Estimated by a model fitted to DFT

Q: What does ML-r2SCAN+rVV10 give for a film of PtSb(10-10) [P6₃/mmc] on Pt(111) [Fm-3m]?
A: The work of separation is 2.4 J/m².

Task: estimate the ML-r2SCAN+rVV10 result for a film of PtSb(10-10) [P6₃/mmc] on Cr₃C₂(001) [Pnma].
Answer: work of separation 2.5 J/m²

Task: estimate the ML-r2SCAN+rVV10 result for a film of FeAl₆(111) [Cmcm] on Ti₃Se₄(10-10) [P6₃/m].
Answer: work of separation 1.4 J/m²

Task: estimate the ML-r2SCAN+rVV10 result for a film of Ti₅Si₃(10-10) [P6₃/mcm] on CuI(110) [F-43m] (remark: this method failed a lab check: work of separation).
Answer: work of separation 2 J/m²

Q: What does ML-r2SCAN+rVV10 give for a film of YGe(111) [Cmcm] on TiN(100) [Fm-3m]?
A: The work of separation is 1.1 J/m².

Q: What does ML-r2SCAN+rVV10 give for a film of Mo(110) [Im-3m] on NbTe₄(100) [P4/mcc]?
A: The work of separation is 2.1 J/m².

Task: estimate the ML-r2SCAN+rVV10 result for Pmmn Cu3Al(100) on P63/mmc Ti2GaN(0001).
Answer: work of separation 4.3 J/m²

Task: estimate the ML-r2SCAN+rVV10 result for a film of NbGa₃(101) [I4/mmm] on In(110) [I4/mmm].
Answer: work of separation 2 J/m²

Task: estimate the ML-r2SCAN+rVV10 result for a film of Cs(111) [Im-3m] on CuI(111)B [F-43m] (remark: this method failed a lab check: work of separation).
Answer: work of separation 0.9 J/m²

Task: estimate the ML-r2SCAN+rVV10 result for a film of NiS(11-20) [R3m] on W(110) [Im-3m].
Answer: work of separation 3.6 J/m²

Q: What does ML-r2SCAN+rVV10 give for the Mg-ended MgB₂(0001) (aluminium diboride type)–Ga(010) interface (remark: this method has passed no lab check, and failed one on pairs that react)?
A: The work of separation is 2.1 J/m².

Task: estimate the ML-r2SCAN+rVV10 result for a film of Rb₂TeCl₆(111) [Fm-3m] on MoTe₂(0001) [P6₃/mmc].
Answer: work of separation 0.2 J/m²

Q: What does ML-r2SCAN+rVV10 give for a film of NdN(100) [Fm-3m] on GaN(10-10) [P6₃mc]?
A: The work of separation is 1.5 J/m².

Task: estimate the ML-r2SCAN+rVV10 result for Pnma PdGe(101) on Fm-3m Ir(110).
Answer: work of separation 4 J/m²

Task: estimate the ML-r2SCAN+rVV10 result for a film of NbAs₂(001) [C2/m] on CaF₂(110) [Fm-3m] (remark: this method failed a lab check: work of separation).
Answer: work of separation 0.9 J/m²

Task: estimate the ML-r2SCAN+rVV10 result for a film of TaNi₂(112) [I4/mmm] on NaMgAs(001) [P4/nmm] (remark: this method failed a lab check: work of separation).
Answer: work of separation 2.1 J/m²

Q: What does ML-r2SCAN+rVV10 give for a film of NbIr(110) [P4/mmm] on SiC(110) [F-43m] (remark: this method failed a lab check: work of separation)?
A: The work of separation is 4.3 J/m².

Q: What does ML-r2SCAN+rVV10 give for a film of Ti₃AlC(100) [Pm-3m] on Pt₂B(0001) [P6₃/mmc]?
A: The work of separation is 4.2 J/m².

Q: What does ML-r2SCAN+rVV10 give for Pm-3n Nb3Sn(110) on F-43m AlSb(110) (remark: this method failed a lab check: work of separation)?
A: The work of separation is 3.2 J/m².

Task: estimate the ML-r2SCAN+rVV10 result for a film of TiNiSn(110) [F-43m] on Sr₂In₂O₅(100) [Ima2].
Answer: work of separation 2.8 J/m²

Task: estimate the ML-r2SCAN+rVV10 result for a film of NbIr(101) [P4/mmm] on In₂Ge₂O₇(110) [C2/m] (remark: this method failed a lab check: work of separation).
Answer: work of separation 2.4 J/m²

Task: estimate the ML-r2SCAN+rVV10 result for a film of CaMg₂Bi₂(0001) [P-3m1] on GeSb₂Te₄(0001) [R-3m].
Answer: work of separation 0.4 J/m²

Q: What does ML-r2SCAN+rVV10 give for a film of LaZn₅(10-10) [P6/mmm] on Sr₃Ti₂O₇(001) [I4/mmm] (remark: this method failed a lab check: work of separation)?
A: The work of separation is 1 J/m².

Task: estimate the ML-r2SCAN+rVV10 result for a film of TiSi₂(010) [Cmcm] on NaRhO₂(10-14) [R-3m] (remark: this method failed a lab check: work of separation).
Answer: work of separation 2.9 J/m²